Neural-network predictions for real and hypothetical materials (not simulated directly).

Calculations on a (101)-oriented tetragonal CuAsN₂ surface [#122] (from the bulk band edges) with ML-DFT-HSE06 yield an ionization energy of 5.9 eV.
Calculations on a (102)-oriented tetragonal Cu₂CdGeSe₄ surface [#121] (from the bulk band edges) with ML-DFT-HSE06 yield an ionization energy of 5.7 eV.
Calculations on a (0001)-oriented rhombohedral Sn₁₆TeS₃₁ surface [#160] (from the bulk band edges) with ML-DFT-HSE06 yield an ionization energy of 6.9 eV.
Calculations on a (21̄1̄1)-oriented trigonal Sn₂GeS₆ surface [#162] (from the bulk band edges) with ML-DFT-HSE06 yield an ionization energy of 7.0 eV.
With ML-DFT-HSE06, we obtain for a (101̄)-oriented monoclinic CsNa₂Lu₇O₁₂ surface [#12] (from the bulk band edges) an ionization energy of 5.6 eV.
Calculations on a (100)-oriented triclinic K₃SbSe₄ surface [#2] (from the bulk band edges) with ML-DFT-HSE06 yield an ionization energy of 5.1 eV.
Calculations on a (112)-oriented tetragonal In₂AlAs₃ surface [#119] (from the bulk band edges) with ML-r²SCAN+rVV10 yield an ionization energy of 5.2 eV.
Calculations on a (101̄2)-oriented hexagonal KMgAsO₄ surface [#173] (from the bulk band edges) with ML-DFT-HSE06 yield an ionization energy of 8.1 eV.
Calculations on a (010)-oriented monoclinic C₆H₂₁BN₃P surface [#9] (from the bulk band edges) with ML-DFT-HSE06 yield an ionization energy of 5.9 eV.
With ML-DFT-r2SCAN, we obtain for a (213̄0)-oriented hexagonal Mg₂Sn₃O₈ surface [#186] (from the bulk band edges) an ionization energy of 7.2 eV.
With ML-DFT-r2SCAN, we obtain for the (100) surface of monoclinic Sr₂O(SeO₄) [#12] (from the bulk band edges) an ionization energy of 5.9 eV.
With ML-r²SCAN+rVV10, we obtain for a (101̄)-oriented triclinic HfBe₂Zn₄Sn₂Te₁₂ surface [#2] (from the bulk band edges) an ionization energy of 5.2 eV.
Calculations on a (010)-oriented orthorhombic FrCeCuS₃ surface [#63] (from the bulk band edges) with ML-DFT-HSE06 yield an ionization energy of 3.5 eV.
With ML-DFT-HSE06, we obtain for a (102)-oriented tetragonal NaNbF₆ surface [#132] (from the bulk band edges) an ionization energy of 11.6 eV.
Calculations on a (221)-oriented triclinic K₂BeGeS₄ surface [#2] (from the bulk band edges) with ML-DFT-r2SCAN yield an ionization energy of 5.2 eV.
Calculations on a (001)-oriented tetragonal CuZn₂GaTe₄ surface [#121] (from the bulk band edges) with ML-DFT-HSE06 yield an ionization energy of 5.1 eV.